formula & symmetry & case & functional & remark & result \\
\hline
silver & - & isolated Sn impurity & ML-r2SCAN & - & solution enthalpy referenced to the pure solute element 0.04 eV \\
Au5 Pd5 Y2 & C2/m, monoclinic & - & ML-r2SCAN & - & G 43.5 GPa \\
1L GeSe/Sb(0001) interface & - & - & ML-r2SCAN+rVV10 with HSE06 band edges & this method failed a lab check & n-SBH 1.05 eV \\
AlTaSnO6 & P42nm & - & ML-r2SCAN+U & without LO-TO splitting & highest-frequency Γ mode without LO–TO splitting 847 cm-1 \\
B2 W3 & P4/mbm, tetragonal & B/W site exchange, charge: 0 & ML-r2SCAN & - & formation energy of a close antisite pair 7.22 eV \\
SrMg4Ag & Pmma & - & ML-r2SCAN & - & G 18.4 GPa \\
(111) Nb2 Pd12 Ta2 V3 Y1 surface & Fm-3m, cubic & - & ML-r2SCAN & - & work function 4.13 eV \\
junction between Sr0.5Pb0.5Hf0.75Ge0.25O3 and Sr0.5Pb0.5Hf0.75Ti0.25O3 (substrate: Sr0.5Pb0.5Hf0.75Ti0.25O3(001)) & - & - & an ML model of a dielectric-dependent hybrid with spin–orbit coupling & this method failed a lab check & conduction band offset of Sr0.5Pb0.5Hf0.75Ti0.25O3 with respect to Sr0.5Pb0.5Hf0.75Ge0.25O3 -0.65 eV \\
B2 Fe6 P2 Tb1 & P312, trigonal & migration of the iron vacancy, path: the easiest & ML-r2SCAN on a learned potential's paths & - & Em 1.67 eV \\
Br6 Ti1 Tl3 & P21/c, monoclinic & - & ML-r2SCAN+U+rVV10 & - & G 7.6 GPa \\
a-MgO-Al2O3-B2O3 (22.2 mol% Al2O3 and 4.4 mol% B2O3, balance MgO) & - & - & ML-r2SCAN & a learned potential made the glass & total dielectric constant (electronic + ionic) 9.0 \\
Bi2 O6 Zn1 Zr1 & R3, rhombohedral & hydrogen interstitial defect (H_i), at the defect's most favorable μ limit & ML-r2SCAN with HSE06 band edges & further charges may be stable & formation energy with the Fermi level at midgap 0.52 eV \\
La4Rh3/3C-SiC(001) Schottky junction & - & - & ML-r2SCAN & - & interfacial energy γ 1.31 J/m² \\
S4 Ta3 & R-3, rhombohedral & migration of the sulfur vacancy, path: the easiest & ML-r2SCAN on a learned potential's paths & - & Em 2.55 eV \\
Mg1 V3 & C2/m, monoclinic & - & ML-PBEsol & - & estimated band gap Eg 0.00 eV \\
Cu4 Pd1 Sr1 & F-43m, cubic & - & ML-r2SCAN & - & plasma frequency ωp 4.46 eV \\
MgSiN2(010)/Cu(001) interface & - & - & ML-r2SCAN+rVV10 with HSE06 band edges & - & n-SBH 2.96 eV \\
Cs6 Fe9 O16 & R32, rhombohedral & - & ML-r2SCAN+U & - & formation energy -1.71 eV per atom \\
Ge1 O6 Sn2 & P42/mnm, tetragonal & - & ML-r2SCAN & - & isotopically pure average lattice thermal conductivity at 300 K (r2SCAN, BTE) 27.4 W/(m·K) \\
MgO(001)/Pd(001) interface & - & - & ML-r2SCAN+rVV10 & this method failed a lab check & work of separation 1.07 J/m² \\
amorphous Si53B47 oxynitride with 24% N & - & - & ML-r2SCAN+rVV10 & a learned potential made the glass & E 69 GPa \\
rhombohedral SrNiF6(10-10) on orthorhombic SrCO3(001) & - & - & ML-r2SCAN+rVV10 with HSE06 band edges & - & valence band offset of SrNiF6 with respect to SrCO3 -2.66 eV \\
α-Th(111) with an orthorhombic YAlO3(001) overlayer & - & - & ML-r2SCAN+rVV10 & this method failed a lab check & work of separation 2.09 J/m² \\
F5 Ge1 Se2 & C2/m, monoclinic & - & ML-r2SCAN+rVV10 & - & estimated band gap Eg 0.81 eV \\
Co2 La3 Si3 & P-4m2, tetragonal & neutral cobalt vacancy (V_Co), Co-rich limit & ML-r2SCAN & - & defect formation enthalpy ΔHf 1.03 eV \\
Ba2TeO5 & Pnma & - & ML-r2SCAN & - & G 45.8 GPa \\
As2 O7 Rb2 Sr1 & C2/c, monoclinic & - & ML-r2SCAN & - & valence-band hole effective mass 8.9 m_0 \\
Ba1 O1 Sc2 & P-4m2, tetragonal & - & ML-r2SCAN & - & estimated band gap Eg 0.00 eV \\
C2 In1 S1 Ta4 & P-6m2, hexagonal & - & ML-r2SCAN & - & bulk modulus 200 GPa \\
monolayer PdS2 on ZrSiSe & - & - & ML-r2SCAN+rVV10 & - & unrelaxed separation energy per unit area 0.28 J/m² \\
Nb/O-terminated diamond(001) Schottky junction & - & - & ML-r2SCAN with HSE06 band edges & this method failed a lab check & n-SBH 3.45 eV \\
B2 O6 Te1 & P21/c, monoclinic & calculated at 300 K & ML-r2SCAN & - & lattice thermal conductivity κl in the absence of isotopic disorder 8.7 W/(m·K) \\